Estimated by a model fitted to DFT

We ran ML-predicted HSE06 hybrid DFT on the Cl(O)–La(Ce) complex in ceria (CeO2) (remark: shallow levels aren't counted) and found that its (+4/+2) transition level above the valence band is 0.36 eV.
When the Pd(Si)–Pt(Si) complex in c-Si is calculated with ML-HSE06 hybrid DFT (remark: shallow levels aren't counted), the (+1/0) donor level above the valence band is 0.27 eV.
When the Al(B)–Cd(B) complex in h-BN in P63/mmc, hexagonal is calculated with estimated HSE06 hybrid DFT (remark: shallow levels aren't counted), the acceptor ionization energy (0/-1) is 2.05 eV.
We ran ML-predicted HSE06 hybrid DFT on the Ca(Al)–Ta(Al) complex in wurtzite AlN (remark: shallow levels aren't counted) and found that its (+1/0) donor level above the valence band is 4.08 eV.
We ran ML-HSE06 hybrid DFT on the Ge(C)–V(C) complex in cubic diamond (C) (remark: shallow levels aren't counted) and found that its acceptor ionization energy (0/-1) is 1.85 eV.
We ran surrogate HSE06 hybrid DFT on the Li(i)–O(i) complex in HfO2 in Pca21, orthorhombic (remark: shallow levels aren't counted) and found that its (+2/+1) double donor level above the valence band is 0.59 eV.
We ran ML-estimated HSE06 hybrid DFT on Hf on Zr's site next to interstitial Be in monoclinic ZrO2 in P21/c (remark: shallow levels aren't counted) and found that its (0/-2) transition level above the valence band is 5.09 eV.
When the Te(O)–Cu(i) complex in ordered Hf0.5Zr0.5O2 in Pc, monoclinic (an ordered alloy) is calculated with surrogate HSE06 hybrid DFT (remark: shallow levels aren't counted), the (+2/+1) double donor level above the valence band is 2.24 eV.
We ran estimated HSE06 hybrid DFT on the Mg(Sn)–H(i) complex in rutile SnO2 in P42/mnm, tetragonal (remark: shallow levels aren't counted) and found that its (+1/0) donor level above the valence band is 0.65 eV.
We ran ML-estimated HSE06 hybrid DFT on the H(i)–Li(i) complex in wurtzite GaN in P63mc, hexagonal (remark: shallow levels aren't counted) and found that its (+2/0) transition level above the valence band is 2.21 eV.
When the B(La)–Ba(La) complex in hexagonal La2O3 in P-3m1, trigonal is calculated with estimated HSE06 hybrid DFT (remark: shallow levels aren't counted), the (-1/-3) transition level above the valence band is 4.78 eV.
When the Mg(Ga)–Si(O) complex in β-Ga2O3 is calculated with ML-estimated HSE06 hybrid DFT (remark: shallow levels aren't counted), the (+1/0) donor level above the valence band is 3.14 eV.
When the Ge(Y)–Sn(Y) complex in C-type Y2O3 is calculated with estimated HSE06 hybrid DFT (remark: shallow levels aren't counted), the (-3/-4) transition level above the valence band is 5.47 eV.
We ran surrogate HSE06 hybrid DFT on F on As's site next to Se on As's site in zinc-blende GaAs in F-43m (remark: shallow levels aren't counted) and found that its (+3/+1) transition level above the valence band is 0.33 eV.
We ran ML-estimated HSE06 hybrid DFT on the Fe(Al)–O(Al) complex in alpha-Al2O3 (remark: shallow levels aren't counted) and found that its (-1/-2) double acceptor level above the valence band is 4.34 eV.
We ran ML-HSE06 hybrid DFT on the Mg(Ti)–Fe(i) complex in anatase TiO2 in I41/amd, tetragonal (remark: shallow levels aren't counted) and found that its (+3/+1) transition level above the valence band is 0.84 eV.
When the Cl(O)–Li(Mg) complex in B1 MgO is calculated with surrogate HSE06 hybrid DFT (remark: shallow levels aren't counted), the (+1/0) donor level above the valence band is 0.13 eV.
When the Li(Zn)–Sr(Zn) complex in wurtzite ZnO is calculated with ML-HSE06 hybrid DFT (remark: shallow levels aren't counted), the acceptor ionization energy (0/-1) is 0.36 eV.
When the H(i)–Li(i) complex in beta-Si3N4 is calculated with estimated HSE06 hybrid DFT (remark: shallow levels aren't counted), the (0/-2) transition level above the valence band is 5.43 eV.
When P on Si's site next to Se on O's site in Si2N2O in Cmc21 is calculated with estimated HSE06 hybrid DFT (remark: shallow levels aren't counted), the (-1/-3) transition level above the valence band is 6.01 eV.
We ran surrogate HSE06 hybrid DFT on F on As's site next to a vacancy of In in CuAu-I ordered InGaAs2 in P-4m2 (an ordered alloy) (remark: shallow levels aren't counted) and found that its (+1/0) donor level above the valence band is 0.03 eV.
When the C(O)–V(Be) complex in wurtzite BeO is calculated with ML-predicted HSE06 hybrid DFT (remark: shallow levels aren't counted), the acceptor ionization energy (0/-1) is 4.14 eV.
We ran surrogate HSE06 hybrid DFT on interstitial K next to interstitial K in α-quartz SiO2 in P3221 (remark: shallow levels aren't counted) and found that its (+2/0) transition level above the valence band is 5.05 eV.
When Cl on F's site next to P on F's site in CaF2 in Fm-3m is calculated with ML-predicted HSE06 hybrid DFT (remark: shallow levels aren't counted), the (-1/-2) double acceptor level above the valence band is 6.07 eV.
We ran estimated HSE06 hybrid DFT on the P(Sc)–V(Sc) complex in cubic Sc2O3 (remark: shallow levels aren't counted) and found that its (+2/-1) transition level above the valence band is 1.44 eV.
We ran surrogate HSE06 hybrid DFT on the complex formed by a lutetium substitutional on boron and a vanadium interstitial defect in c-BAs (remark: shallow levels aren't counted) and found that its (+1/0) donor level above the valence band is 1.41 eV.
When B on W's site next to Nb on W's site in 2H-WS2 in P63/mmc is calculated with estimated HSE06 hybrid DFT (remark: shallow levels aren't counted), the (-2/-3) triple acceptor level above the valence band is 1.16 eV.
We ran ML-HSE06 hybrid DFT on the Al(In)–Ca(In) complex in cubic In2O3 (remark: shallow levels aren't counted) and found that its acceptor ionization energy (0/-1) is 0.99 eV.